Estimates, from a fitted model

For each compound: ML-estimated band gap [eV]; ML-estimated static dielectric constant; ML-estimated heat conductivity [W/(m K)]; ML-estimated bulk modulus B [gigapascals]; ML-estimated volume per atom [Å³]
LiBiS1.84Se0.16 is 0.79, 62, 0.73, 40.6, 21.8
Cd0.31Zn0.69O is 2.67, 9, 12, 129, 13.06
Cu3Sb0.9Ge0.1S4 is 0.94, 13, 3.0, 72, 19.52
Nd2Os4SeO14 (P-1, triclinic) is 0.85, 14, 2.8, 114, 13.36
ZnNi2VH7O9 is 2.71, 7.6, 2.0, 73, 8.72
Mg0.8Mn0.2In2S4 is 2.34, 13, 2.3, 70, 22.1
Ag2GeSe4Zn is 1.61, 10, 0.59, 51, 24.4
Pr2WS6 is 1.52, 19, 1.4, 66, 22.2
NaSeZnO4 is 4.46, 7.4, 1.5, 42.8, 13.91
AgSn0.7Bi0.3Se2 is 0.56, 42, 0.36, 56, 24.5
In3CrO6 is 2.49, 13, 5.8, 193, 11.85
Ba4Al2S2Se5 (P4/mbm, tetragonal) is 2.99, 12, 0.8, 38.2, 29.0
PAg1.72Na0.03Sb5.75Se11 is 1.17, 49, 0.64, 29.9, 26.4
K9ScP2Pb6O17 is 3.25, 16, 0.8, 35.7, 18.58
Sr(GaSe2)2 is 2.93, 10, 1.4, 34.5, 26.8
MgSiAs1.94P0.06 is 1.88, 11, 9, 67, 23.1
Tl2Cd3(SiS4)2 is 2.87, 13, 0.74, 32.4, 24.2
Li0.93Zn0.05Ge1.95Ga0.07N3 is 3.77, 9, 17, 139, 11.30
BeCdW3S8 is 1.36, 11, 4.0, 85, 18.89
B2P3Rb3 is 2.18, 9, 2.2, 18.4, 28.5
K3Cu2Cl7 is 2.02, 6.7, 1.0, 19.5, 25.7
Si(La3O5)4 is 5.46, 21, 2.1, 125, 16.46
Dy2Tc1.8Os0.2O7 is 0.93, 19, 3.1, 180, 12.15
GaAs0.99N0.01 (F-43m, cubic) is 1.30, 13, 22, 74, 22.5
AgBiO2 is 2.15, 18, 1.8, 63, 17.52
Tb0.02Bi0.98VO4 is 2.56, 38, 1.9, 85, 13.72
CaCe2S2.88Se1.12 is 2.16, 16, 1.5, 63, 25.1
Tl2Lu0.2In1.8SeS3 is 2.17, 36, 0.59, 34.2, 25.7
Rb0.09K2.91SnI3 is 2.29, 7.3, 0.52, 10.8, 44.0
FeCuCl4 is 1.77, 7.2, 1.8, 21.8, 22.6
Co0.97Ni0.03TiO3 is 2.28, 21, 3.9, 180, 10.27
PrBr3O9 is 4.98, 9, 1.3, 37.0, 15.50